Estimates, from a fitted model

# ML-estimated bandgap [eV]; ML-estimated bulk modulus [GPa]; ML-estimated Young's modulus [GPa]; ML-estimated Debye temperature [K]
TaCePO6 is 2.78 108 140 410
Rb1.56Ni0.86Ti7.14O16 (rubidium nickel titanium oxide) is 2.50 137 160 528
Ti0.5Ge0.5TeO4 is 3.63 49.9 100 372
Pr2V4O13 is 2.73 80 90 365
CdTe0.85O0.15 is 1.13 45.0 37 156
TbScSe3 (terbium scandium selenide) is 1.19 70 80 254
NaMnMo2O8 is 2.36 48.3 61 335
Bi1.99Ca0.01Se3 (bismuth calcium selenide) is 0.32 40.4 49 180
Sn0.32Ca0.68S (tin calcium sulfide) is 2.31 54 80 325
Ca2Mg0.3Fe0.7OsO6 is 1.08 164 180 483
Cu12Y20S63Cl4 is 1.70 61 69 304
InLa4AsS9 is 2.26 55 70 272
MgSr2TeO6 is 4.29 140 190 507
La1.13Bi0.87S3 (lanthanum bismuth sulfide) (C2/m, no. 12) is 1.05 59 73 246
K1.99Cs0.01NaTiF6 is 3.07 43.3 58 377
Sc2H6S3O12 is 6.43 35.3 51 402
Hf0.95Ti0.05SiO4 is 6.11 237 290 619
Pnma Cs0.4Rb0.6SnI3 is 1.62 13.6 18 115
Na0.98Rb0.02Cl (sodium rubidium chloride) is 8.41 24.9 35 308
CdO0.1Te0.9 is 1.19 44.2 37 157
Mg2Ge0.7Si0.3 is 0.71 54 110 498
YSi3N5 is 4.64 172 270 735
Na0.5352Ga5.503Cu0.3568Se7.605 (sodium gallium copper selenide) is 2.06 40.1 49 225
Sn2Cd2PSb3 is 0.26 51 53 205
MnTl2O4 (manganese thallium oxide) is 1.61 73 66 225
NaI0.94Cl0.06 is 5.74 16.8 22 168
Cl6Fe4Te is 3.08 26.5 34 203
K4GeTe4 is 1.68 13.5 17 143
BaNiW2O7 (barium nickel tungsten oxide) is 2.35 91 120 322
CrAgP1.5As0.5S6 is 1.38 31.3 45 251
CsTbSe2 is 2.93 38.7 57 203
Y1.7Ho0.3Si2O7 is 7.05 153 170 551